Machine-learning estimates, not calculations

HfO2 [P21/c], palladium migration by the interstitial mechanism, monoclinic, charge +3 by ML-r2SCAN → migration barrier 3.55 eV
SiC [P63mc], 0 state of vacancy-mediated Hf_Si (V_Si partner), 4H by estimated r2SCAN → migration barrier 5.3 eV
Al2O3 [R-3c], Cl interstitial [+3], corundum by ML-r2SCAN → migration energy 2.92 eV
fcc Rh, N_Rh with a neighbouring V_Rh by ML-r2SCAN → diffusion barrier 1.28 eV
zinc-blende InP, Mn in interstitial configuration [+1] by ML-r2SCAN → long-range migration barrier 0.91 eV
Si2N2O, interstitial Ga atoms carrying total charge +3, orthorhombic by ML-r2SCAN → kinetic barrier to long-range diffusion 0.73 eV
GeO2 [P42/mnm], migration of interstitial Ga, rutile, charge +1 by surrogate r2SCAN → hopping barrier for long-range diffusion 0.52 eV
zinc-blende gallium monophosphide [No. 216], interstitial vanadium diffusion, singly positive by ML-estimated DFT-r2SCAN → migration barrier 1.03 eV
SiGe [F-43m], Cr migration by the interstitial mechanism, ordered zinc-blende, charge +2 by ML-r2SCAN → migration enthalpy 0.75 eV
TiC [Fm-3m], Se migration by the vacancy mechanism, rock-salt, on C's site, paired with a vacancy of C by estimated r2SCAN → migration energy 4.57 eV
ZnTe [F-43m], vacancy-mediated S diffusion, zinc-blende, on Te's site, paired with a vacancy of Te, charge 0 by ML-predicted r2SCAN → migration barrier 1.93 eV
Ge [Fd-3m], interstitial C carrying total charge +2, diamond-cubic by ML-estimated r2SCAN → kinetic barrier to long-range diffusion 0.5 eV
SnO [P4/nmm], interstitial Mo atoms with charge +2, tetragonal by ML-r2SCAN → migration barrier 0.99 eV
Sc2O3 [Ia-3], mobile interstitial Sn, q = +4, bixbyite by estimated r2SCAN → kinetic barrier to long-range diffusion 2.16 eV
CaF2 [Fm-3m], Si interstitial with charge +4, fluorite-type by ML-predicted HSE06 → migration barrier 2.33 eV
wurtzite ZnO, As in interstitial configuration in charge state +5 by ML-HSE06 → long-range migration barrier 1.98 eV
BAs, substitutional Mn on the B sublattice diffusing with a B vacancy with charge -1, zinc-blende by estimated r2SCAN → diffusion barrier 3.56 eV
β-Si3N4, diffusing Nb interstitials carrying total charge 0 by ML-estimated HSE06 → migration barrier 0.85 eV
zinc-blende ZnS, Ge(Zn) diffusing via V(Zn) in the 0 charge state by ML-r2SCAN → kinetic barrier to long-range diffusion 1.81 eV
Si [Fd-3m], Zr interstitial in the +2 charge state, diamond-cubic by ML-estimated r2SCAN → kinetic barrier to long-range diffusion 1.83 eV
rhombohedral YOF, Mn_i [0] by surrogate r2SCAN → long-range migration barrier 1.14 eV
Y3Al5O12 [Ia-3d], As(i) in charge state +3, garnet by surrogate r2SCAN → rate-limiting migration barrier 1.13 eV
LiTaO3 [R3c], Sn_int^+4, rhombohedral by ML-estimated r2SCAN → migration enthalpy 3.21 eV
TiO2 [P42/mnm], Ru migration by the interstitial mechanism, rutile, charge +3 by estimated r2SCAN → migration energy 1.83 eV